Within ML-r²SCAN+rVV10, rhombohedral Ba2PdGa in R3m, No. 160 is found to have a reflectance at the dip of 30.6 %.

orthorhombic V2O3F in Imma, No. 74 was studied in ML-r²SCAN+U and HSE06, where its ionic part of the relative permittivity equals 10.0.